At the ML-r²SCAN shifted to the HSE06 gap level, the nickel silver fluoride NiAgF₅ (Immm) shows a refractive index at 589 nm (along c) of 2.41.
According to ML-r2SCAN, Cu2HgSnSeS3 (Cm) has a Debye temperature of the mean phonon frequency of 317 K.